ML estimates for known or invented materials (not calculations)

tetragonal Au3Ta (P4/nmm)
functional: ML-DFT-r2SCAN
estimated band gap: 0.0 eV

monoclinic W10Sn2CrV (Pm)
functional: ML-DFT-r2SCAN
estimated band gap: 0.0 eV